Estimated by a model fitted to DFT

cubic Ag(110) on top of cubic KBr(110) was studied in ML-predicted r2SCAN+rVV10 (remark: this method failed a lab check: work of separation), where its W$_{sep}$ equals 0.44 J m-2. Within ML-predicted r2SCAN+rVV10, tetragonal TiAl(110) on top of tetragonal BaWO$_4$(001) (remark: this method failed a lab check: work of separation) is found to have a W$_{sep}$ of 1.37 J m-2. Within ML-predicted r2SCAN+rVV10, tetragonal Gd$_2$BiO$_2$(001) on top of tetragonal SmSF(001) (remark: this method failed a lab check: work of separation) is found to have a W$_{sep}$ of 2.37 J m-2. tetragonal TiAl(001) on top of cubic Cs(111) was studied in ML-predicted r2SCAN+rVV10, where its W$_{sep}$ equals 0.72 J m-2. hexagonal PdTe(10$\bar{1}$0) on top of cubic Fe(100) was studied in ML-predicted r2SCAN+rVV10, where its W$_{sep}$ equals 2.25 J m-2. Within ML-predicted r2SCAN+rVV10, Cr(110) on a Mo-ended SrMoO$_3$(001) substrate (remark: this method has passed no lab check, and failed one on pairs that react) is found to have a W$_{sep}$ of 2.94 J m-2. cubic Mg$_2$Ge(111) on top of tetragonal SrZnF$_4$(001) was studied in ML-predicted r2SCAN+rVV10, where its W$_{sep}$ equals 1.07 J m-2. Within ML-predicted r2SCAN+rVV10, hexagonal BeO(10$\bar{1}$0) on top of tetragonal Ca$_4$As$_2$O(001) is found to have a W$_{sep}$ of 1.33 J m-2. Within ML-predicted r2SCAN+rVV10, cubic MgS(100) on top of tetragonal LaSF(001) is found to have a W$_{sep}$ of 0.35 J m-2. hexagonal Pt$_2$Ge(11$\bar{2}$1) on top of orthorhombic Na$_2$PtO$_2$(001) was studied in ML-predicted r2SCAN+rVV10 (remark: this method failed a lab check: work of separation), where its W$_{sep}$ equals 0.88 J m-2. tetragonal Cr$_5$B$_3$(112) on top of tetragonal NbIr(101) was studied in ML-predicted r2SCAN+rVV10, where its W$_{sep}$ equals 5.12 J m-2. Within ML-predicted r2SCAN+rVV10, hexagonal Ho(0001) on top of tetragonal LaOF(101) (remark: this method failed a lab check: work of separation) is found to have a W$_{sep}$ of 1.24 J m-2. Within ML-predicted r2SCAN+rVV10, cubic Mg$_3$NF$_3$(100) on top of hexagonal LaSeF(10$\bar{1}$0) is found to have a W$_{sep}$ of 0.68 J m-2. Within ML-predicted r2SCAN+rVV10, Os(0001) on a RhSi(001) substrate (remark: this method has passed no lab check, and failed one on pairs that react) is found to have a W$_{sep}$ of 4.05 J m-2. cubic SrHg(100) on top of tetragonal LaCuOSe(100) was studied in ML-predicted r2SCAN+rVV10 (remark: this method failed a lab check: work of separation), where its W$_{sep}$ equals 1.18 J m-2. Within ML-predicted r2SCAN+rVV10, cubic Nb(110) on top of orthorhombic Sr$_2$PdO$_3$(101) (remark: this method failed a lab check: work of separation) is found to have a W$_{sep}$ of 2.33 J m-2. orthorhombic MgNb$_2$O$_6$(010) on top of monoclinic ZnWO$_4$(010) was studied in ML-predicted r2SCAN+rVV10, where its W$_{sep}$ equals 1.7 J m-2. Within ML-predicted r2SCAN+rVV10, tetragonal TiAlN$_2$(110) [rock salt (100)] on top of cubic LaMg(100) is found to have a W$_{sep}$ of 1.43 J m-2. cubic Mo$_3$Ge(111) on top of rhombohedral RbHoO$_2$(0001) was studied in ML-predicted r2SCAN+rVV10 (remark: this method failed a lab check: work of separation), where its W$_{sep}$ equals 0.5 J m-2. cubic Ag(100) on top of tetragonal BiOI(001) was studied in ML-predicted r2SCAN+rVV10 (remark: this method failed a lab check: work of separation), where its W$_{sep}$ equals 0.51 J m-2. orthorhombic PtSi(011) on top of hexagonal Ti$_2$GaN(0001) was studied in ML-predicted r2SCAN+rVV10, where its W$_{sep}$ equals 4.11 J m-2. Within ML-predicted r2SCAN+rVV10, tetragonal Ti$_4$O$_5$(100) on top of cubic BaZrO$_3$(100) (remark: this method failed a lab check: work of separation) is found to have a W$_{sep}$ of 1.69 J m-2. orthorhombic ZnAs(001) on top of tetragonal PdSe(100) was studied in ML-predicted r2SCAN+rVV10, where its W$_{sep}$ equals 1.46 J m-2. tetragonal Zr$_9$S$_2$(001) on top of cubic SrTe(100) was studied in ML-predicted r2SCAN+rVV10 (remark: this method failed a lab check: work of separation), where its W$_{sep}$ equals 1.09 J m-2.